Surrogate-model predictions

compound & theory & remark & work of separation (WoS) [J/m²] \\
\hline
Ce (001)/B-terminated rhenium diboride-structured ReB2 (0001) interface & estimated r²SCAN+rVV10 & this method has passed no lab check, and failed one on pairs that react & 3.79 \\